Predictions of a model fitted to DFT for possibly hypothetical materials (not simulated directly):

Crystal	Symmetry	System	Functional	Result
La3Cu3Bi4	I-43d	at 300 K	ML-r2SCAN+rVV10	isotopically pure lattice thermal conductivity 2.65 W/(m K)
BBiO₃	Pnma, orthorhombic	at 300 K	ML-r²SCAN	isotopically pure lattice thermal conductivity 2.29 W/(m K)
Ba₄Sn₃Au₆Se₃S₁₂	P1, triclinic	at 300 K	ML-r2SCAN+rVV10	isotopically pure lattice thermal conductivity 0.52 W/(m K)
Sr₅La₃S₆F₇	P1̄, triclinic	at 300 K	ML-r²SCAN	isotopically pure lattice thermal conductivity 2.54 W/(m K)
Rb₂Ce₂MgSe₆	C2/m, monoclinic	at 300 K	ML-r2SCAN+rVV10	isotopically pure lattice thermal conductivity 1.36 W/(m K)
ZnAl₂SnP₄	I4̄, tetragonal	temperature: 300	ML-r2SCAN+rVV10	mean lattice thermal conductivity with one isotope of each element at 300 K by the Boltzmann equation in r2SCAN 34 W/(m K)
CaZrO3	R-3	at 300 K	ML-r²SCAN	isotopically pure lattice thermal conductivity 9.7 W/(m K)
ZnPtO₃	I4₁md, tetragonal	at 300 K	ML-r²SCAN	isotopically pure lattice thermal conductivity 18.5 W/(m K)
ScIn(GaO₃)₂	R3̄, rhombohedral	-	ML-r²SCAN	mean lattice thermal conductivity with one isotope of each element at 300 K by the Boltzmann equation in r2SCAN 10.2 W/(m K)
LiScIrSb	F4̄3m, cubic	temperature: 300	ML-r²SCAN	mean lattice thermal conductivity with one isotope of each element at 300 K by the Boltzmann equation in r2SCAN 7.3 W/(m K)
K₁₆TeAt₈Se₃	Pmm2, orthorhombic	temperature: 300	ML-r2SCAN+rVV10	mean lattice thermal conductivity with one isotope of each element at 300 K by the Boltzmann equation in r2SCAN 0.48 W/(m K)
NaBiMo2O8	P-1	-	ML-r²SCAN	mean lattice thermal conductivity with one isotope of each element at 300 K by the Boltzmann equation in r2SCAN 1.08 W/(m K)